According to ML-r2SCAN+rVV10, amorphous Ga16.2In10.9W8.1O64.9 (remark: a learned potential made the glass) has a Young's modulus of 79 GPa.
According to ML-HSE06, Rb2MgI4 (I-42d, no. 122) has a predicted band gap of 4.59 eV.
According to ML-r2SCAN, BaLi2Zn2Ge2 (P-1) has a formation energy of -0.45 eV per atom.
At the ML-r2SCAN, quasi-harmonic to first order level, Lu3Ga9Co5Si (C2, no. 5) shows a mean linear thermal expansion at 300 K by r2SCAN of 12.3 10⁻⁶/K.